Crystal & Space group & Case & Theory & Remark & Result \\
\hline
Ba$_{0.5}$Sr$_{0.5}$Sn$_{0.25}$Ge$_{0.75}$O$_{3}$–Y$_{0.5}$Bi$_{0.5}$Ga$_{0.75}$Lu$_{0.25}$O$_{3}$ heterointerface on a (001) BiScO$_{3}$ substrate & - & - & an ML model of a dielectric-dependent hybrid + SOC & this method failed a lab check & valence-band edge of Ba$_{0.5}$Sr$_{0.5}$Sn$_{0.25}$Ge$_{0.75}$O$_{3}$ above that of Y$_{0.5}$Bi$_{0.5}$Ga$_{0.75}$Lu$_{0.25}$O$_{3}$ -0.96 eV \\
Ag$_{9}$Co$_{3}$CuGe$_{4}$Nb & R3 & - & ML-r2SCAN & - & K$_{0}$ 111 GPa \\
La3ScNb4P24O8 & C2/m & - & ML-r2SCAN & - & heat of formation -1.33 eV per atom \\
CrErFe$_{11}$Pd$_{2}$Zn$_{2}$ & Imm2 & - & ML-r2SCAN & 4f levels left out & predicted band gap E$_{g}$ 0.00 eV \\
Li2SrCdAs2 & P3m1 & As vacancy & ML-r²SCAN with HSE06 band edges & further charges may be stable & acceptor level (0/-) above E$_{v}$ 1.10 eV \\
bilayer CoSe4I & - & - & ML-r²SCAN+rVV10 & this method failed a lab check & energy per unit area required to separate the layers 0.312 J m-2 \\
Cr$_{3}$C$_{2}$ (001) [Pnma] deposited on ZnTe (100) [F-43m] & - & - & ML-r²SCAN+rVV10 with HSE06 band edges & this method failed a lab check & Schottky barrier to the conduction band 1.34 eV \\
HfSc & P-6m2 & (10-10) slab & ML-r2SCAN & - & surface energy σ 1.63 J m-2 \\
amorphous Ge$_{67}$Y$_{33}$ (ρ = 2.437 g/cm³) & - & - & ML-r²SCAN+rVV10 & a learned potential made the glass & Young's modulus E 83 GPa \\
BrN$_{3}$Sn & Pnma & - & ML-r2SCAN & - & average electron effective mass 0.82 mₑ \\
InNO$_{2}$Ti & P-1 & - & ML-HSE06 & - & predicted band gap E$_{g}$ 3.28 eV \\
Na4AgI2O12 & P1 & - & ML-r2SCAN & - & K$_{0}$ 41.4 GPa \\